Neural-network predictions (not first-principles results)

compound; symmetry; method; birefringence at 589 nm
Y2ZnTiO6; R-3; ML-r2SCAN shifted to the HSE06 gap; 0.09
Rb3(B12H12)Br; R-3m; ML-r2SCAN shifted to the HSE06 gap; 0.005
SrTaF7; P21/m; ML-r2SCAN shifted to the HSE06 gap; 0.020
Cs2GeCl5F; I4mm; ML-r2SCAN+rVV10 shifted to the HSE06 gap; 0.024
Bi2Al4S9; P-3c1; ML-r2SCAN shifted to the HSE06 gap+SOC; 0.13
Cu2Al2TeO3; P3m1; ML-r2SCAN shifted to the HSE06 gap; 0.3
BaZn7O8; P3m1; ML-r2SCAN shifted to the HSE06 gap; 0.015
C9H18Ge4O2; P-1; ML-r2SCAN+rVV10 shifted to the HSE06 gap; 0.07
Ca2Zr6O13; C2/m; ML-r2SCAN+U; 0.6
K2NaMgBr5; Cmc21; ML-r2SCAN+rVV10 shifted to the HSE06 gap; 0.011
Co7(TeO3)4Br6; C2/c; ML-r2SCAN+U shifted to the HSE06 gap; 0.11
FrAgCu2Se2; R-3m; ML-r2SCAN+rVV10 shifted to the HSE06 gap; 0.4
SiNi2Ge3O10; Cmcm; ML-r2SCAN shifted to the HSE06 gap; 0.03
cesium pentafluoroaluminate (Cs2AlF5); P4/mmm; ML-r2SCAN shifted to the HSE06 gap; 0.006
Mn3In2Bi3O14; C2/m; ML-r2SCAN+U shifted to the HSE06 gap; 0.21
AgRhF6; P2/c; ML-r2SCAN shifted to the HSE06 gap; 1.1
C12F20Ta2O2; C2/c; ML-r2SCAN+rVV10 shifted to the HSE06 gap; 0.3
Pb3LaCu4O8; Pmc21; ML-r2SCAN shifted to the HSE06 gap; 0.3
Na5AlS4; P-42m; ML-r2SCAN shifted to the HSE06 gap; 0.009
C28H28CuN14; P-1; ML-r2SCAN+rVV10 shifted to the HSE06 gap; 0.3
CsK2Li3W3S12; P1; ML-r2SCAN+rVV10 shifted to the HSE06 gap; 0.06
KTaSe3; P-1; ML-r2SCAN+rVV10 shifted to the HSE06 gap; 1.1
Sr2PaFeO6; I4/m; ML-r2SCAN+U shifted to the HSE06 gap; 0.017
Zn4O(PO4)2; P21; ML-r2SCAN shifted to the HSE06 gap; 0.014